ML-r2SCAN with HSE06's shift predicts that a-As0.6Pb0.21Ge0.19 (remark: a learned potential made the glass; this method failed a lab check) has a predicted Tauc band gap of 0.62 eV.
ML-r2SCAN with HSE06's shift predicts that amorphous zirconium silicon oxynitride (Zr0.86Si0.14O1.085N0.61) (remark: a learned potential made the glass; this method failed a lab check) has a predicted Tauc band gap of 3.39 eV.
ML-r2SCAN with HSE06's shift predicts that amorphous boron aluminum silicon oxynitride (B0.44Al0.3Si0.26O0.652N0.652) (remark: a learned potential made the glass; this method failed a lab check) has a predicted Tauc band gap of 4.98 eV.
ML-r2SCAN with HSE06's shift gives amorphous Zr50Y25Ti25 oxide (remark: a learned potential made the glass; this method failed a lab check) a predicted Tauc band gap of 4.46 eV.
ML-r2SCAN with HSE06's shift gives a-Si0.63Zr0.28Te0.09Ox (remark: a learned potential made the glass; this method failed a lab check) a predicted Tauc band gap of 5.21 eV.
ML-r2SCAN with HSE06's shift predicts that amorphous Ga36Ge21Se43 (remark: a learned potential made the glass; this method failed a lab check) has a predicted Tauc band gap of 1.05 eV.
ML-r2SCAN with HSE06's shift gives amorphous Ge31As26Nb43 (remark: a learned potential made the glass; this method failed a lab check) a predicted Tauc band gap of 2.22 eV.
ML-r2SCAN with HSE06's shift gives a-Ta0.49Ti0.34La0.17O2.16 (remark: a learned potential made the glass; this method failed a lab check) a predicted Tauc band gap of 4.37 eV.